Estimates for ideal, clean interfaces

{"formula": "P4_2/mnm MoO2(101) grown on Fm-3m La(100)", "xc": "ML-estimated r2SCAN+rVV10", "work per unit area to separate the interface into two free surfaces [J/m²]": 3.4}
{"formula": "R-3m HgIn(10-14) grown on P6/mmm HfB2(0001)", "xc": "ML-estimated r2SCAN+rVV10", "work per unit area to separate the interface into two free surfaces [J/m²]": 2.98}
{"formula": "Pm-3m Fe4N(110) grown on P6_3mc AlN(11-20)", "xc": "ML-estimated r2SCAN+rVV10", "remark": "this method failed a lab check: work of separation", "work per unit area to separate the interface into two free surfaces [J/m²]": 2.61}
{"formula": "Pm-3m HoHg(110) grown on P4/mmm TiAl(101)", "xc": "ML-estimated r2SCAN+rVV10", "work per unit area to separate the interface into two free surfaces [J/m²]": 2.51}